Values estimated by a neural network for materials that may not exist:

Cu3Ti3Si2 (P63/mcm, #193)
functional: ML-r²SCAN
estimated E_gap: 0.00 eV

Fe2HfAc2Ba2O13 (C2, #5)
functional: ML-r²SCAN+U+rVV10
estimated E_gap: 0.92 eV